interface of β-Ga1.5Al0.5O3 with β-In0.5Al1.5O3, pseudomorphic on β-In0.5Ga1.5O3(010)
functional: an ML model of a dielectric-dependent hybrid+SOC
remark: this method failed a lab check
conduction band offset ΔE_c (positive if lower in β-Al0.5Ga1.5O3): 0.5 eV

tetragonal Mn2FeGa8(101) surface in P4/mmm, #123
functional: ML-r2SCAN
work function: 4.3 eV

CaPrB12 in Fm-3m
functional: ML-r2SCAN
remark: 4f levels left out
estimated bandgap: 0.0 eV

triclinic P5H5Te9 in P-1, #2
functional: ML-r2SCAN+rVV10
estimated bandgap: 0.7 eV

amorphous Al1O0.6N0.6 on monolayer MoS2
functional: ML-r2SCAN with hybrid band edges
remark: a learned potential made the glass; this method failed a lab check
conduction band offset ΔE_c (positive if lower in MoS2): 1.7 eV

KI(110) [Fm-3m]/MgB4(001) [Pnma] interface
functional: ML-r2SCAN+rVV10 with HSE06 band edges
valence band offset ΔE_v (positive if lower in MgB4): -3.0 eV

HgI2(001) [P42/nmc]/Ga2O3(100) [C2/m] interface
functional: ML-r2SCAN+rVV10 with HSE06 band edges
valence band offset ΔE_v (positive if lower in Ga2O3): 1.8 eV

tetragonal RbSi in P42/nmc, #137
functional: ML-r2SCAN+rVV10
estimated bandgap: 1.5 eV

tetragonal Na2HgSiS4 in I-42m, #121, vacant S site
functional: ML-HSE06
remark: further charges may be stable
(0/-) charge transition level above the VBM: 2.4 eV

a-ZrO2–TiO2–Bi2O3–HfO2 (64.1 mol% ZrO2, 19.6 mol% TiO2, 8.7 mol% Bi2O3, 7.6 mol% HfO2)
functional: ML-r2SCAN+rVV10
remark: a learned potential made the glass
density: 6.1 g cm⁻³

La2YAlGa2N6 in P-3m1
functional: ML-r2SCAN
static dielectric constant: 29

triclinic AgPSe4 in P-1, #2
functional: ML-HSE06
estimated bandgap: 0.9 eV

HfSn7 in P-6m2, (11-22) surface
functional: ML-r2SCAN
work function: 4.2 eV

Pm-3m CsPbBr3(110) on P4mm BaTiO3(100)
functional: ML-r2SCAN+rVV10 with HSE06 band edges
valence band offset ΔE_v (positive if lower in BaTiO3): 2.8 eV

interface of InSb0.25P0.75 with Hg0.125Mg0.875S0.5625Se0.4375, pseudomorphic on AlSb(001)
functional: ML-HSE06+SOC
remark: this method failed a lab check
conduction band offset ΔE_c (positive if lower in InP0.75Sb0.25): 0.6 eV

amorphous Al77Si13Ni10 oxynitride with 17% N
functional: ML-r2SCAN+rVV10
remark: a learned potential made the glass
density: 3.2 g cm⁻³

TaB on 6H-SiC(0001)
functional: ML-r2SCAN with HSE06 band edges
remark: this method failed a lab check
n-type barrier height: 1.1 eV

a-ZrO2–BaO–Al2O3 (64 mol% ZrO2, 34.5 mol% BaO, 1.5 mol% Al2O3)
functional: ML-r2SCAN+rVV10
remark: a learned potential made the glass
ΔE_form: -3.5 eV per atom

orthorhombic Ca2Sr in Immm, #71
functional: ML-r2SCAN
estimated bandgap: 0.0 eV

rhombohedral IrAl31Sb8As24 in R3m, #160
functional: ML-HSE06
estimated bandgap: 0.8 eV

Ag2HoAlTe4 in I-4, Ni on Ho's site, in the growth that favours it most
functional: ML-r2SCAN+rVV10 with HSE06 band edges
remark: further charges may be stable
formation energy ΔE_f with the Fermi level at the center of the bandgap: 0.8 eV

Fm-3m RbCl(100) on Fm-3m RbF(100)
functional: ML-r2SCAN+rVV10 with HSE06 band edges
valence band offset ΔE_v (positive if lower in RbF): 1.0 eV

tetragonal Zr8C4O in P-4m2, #115
functional: ML-r2SCAN
E_f: -1.1 eV per atom

Cs4SiHgSe2S3 in P21/c
functional: ML-HSE06
estimated bandgap: 3.1 eV

amorphous SiO2/HfO2 stack with an oxide layer whose cations are 50% beryllium and 50% phosphorus
functional: ML-r2SCAN
remark: a learned potential made the glass; this method failed a lab check; the HfO2 is largely crystalline
gate threshold voltage shift: -0.13 V

rhombohedral Ti3C2 in R-3m, #166
functional: ML-r2SCAN+rVV10
rigidity modulus: 76 GPa

monoclinic Y2MnBBi in Cm, #8
functional: ML-r2SCAN
E_f: -0.6 eV per atom

Sr4CaMoO8 in Cmmm
functional: ML-HSE06
electronic part of the relative permittivity (ε_el): 3.7

interface of Hg0.3125Mg0.6875Se0.125Te0.875 with InSb, pseudomorphic on CdTe(110)
functional: ML-HSE06+SOC
remark: this method failed a lab check
conduction band offset ΔE_c (positive if lower in Hg0.3125Mg0.6875Se0.125Te0.875): -0.4 eV

Ge10H10Se2S2 in P21
functional: ML-r2SCAN+rVV10
effective hole mass: 1.3 m0

tetragonal ZrMnSb in P4/nmm, #129
functional: ML-r2SCAN
E_f: -0.5 eV per atom

tetragonal AuIr in P4/mmm, #123, Ir and Au on each other's sites, charge: 0
functional: ML-r2SCAN
antisite pair formation energy (nearby sites): 0.3 eV